Estimated by a model fitted to DFT

Compound & Symmetry & Case & Functional & Remark & Result \\
\hline
wurtzite AlN & P63mc & Be on Al's site next to Sn on Al's site & ML-HSE06 hybrid DFT & shallow levels aren't counted & donor ionization energy (+/0) 5.14 eV \\
α-Al$_2$O$_3$ & - & interstitial Cl atom neighboring an interstitial Na atom ($\mathrm{Cl_{i}}$–$\mathrm{Na_{i}}$) & surrogate HSE06 hybrid DFT & - & E$_b$ for $\mathrm{Cl_{i}}$ (q = +1) + $\mathrm{Na_{i}}$ (q = +1) -> ($\mathrm{Cl_{i}}$–$\mathrm{Na_{i}}$) (q = +2) (positive = bound) 0.03 eV \\
monoclinic ZrO2 & P21/c & C on O's site next to interstitial Na & estimated HSE06 hybrid DFT & - & E$_b$ for $\mathrm{C_{O}}$ (q = +4) + $\mathrm{Na_{i}}$ (q = +1) -> ($\mathrm{C_{O}}$–$\mathrm{Na_{i}}$) (q = +5) (positive = bound) -0.27 eV \\
anatase TiO$_2$ & I4$_1$/amd & Mg-on-Ti substitution neighboring a Mn-on-Ti substitution ($\mathrm{Mg_{Ti}}$–$\mathrm{Mn_{Ti}}$) & ML-estimated HSE06 hybrid DFT & - & E$_b$ for $\mathrm{Mg_{Ti}}$ (q = 0) + $\mathrm{Mn_{Ti}}$ (q = 0) -> ($\mathrm{Mg_{Ti}}$–$\mathrm{Mn_{Ti}}$) (q = 0) (positive = bound) 0.56 eV \\
Sc$_2$O$_3$ & Ia$\bar{3}$ & diffusion of interstitial vanadium, bixbyite, q=+5 & ML-estimated r2SCAN meta-GGA & - & migration barrier 1.85 eV \\
zircon (ZrSiO$_4$) & - & In-on-Si substitution neighboring a Li-on-Si substitution ($\mathrm{In_{Si}}$–$\mathrm{Li_{Si}}$) & ML-estimated HSE06 hybrid DFT & shallow levels aren't counted & (3−/4−) CTL above the VBM 2.83 eV \\
4H-SiC & P63mc & S on Si's site next to Ti on Si's site & estimated HSE06 hybrid DFT & - & E$_b$ for $\mathrm{S_{Si}}$ (q = 0) + $\mathrm{Ti_{Si}}$ (q = -1) -> ($\mathrm{S_{Si}}$–$\mathrm{Ti_{Si}}$) (q = -1) (positive = bound) 0.65 eV \\
monoclinic HfO$_2$ & P2$_1$/c & Br-on-O substitution neighboring a Te-on-O substitution ($\mathrm{Br_{O}}$–$\mathrm{Te_{O}}$) & ML-HSE06 hybrid DFT & shallow levels aren't counted & (7+/5+) CTL below the CBM 5.05 eV \\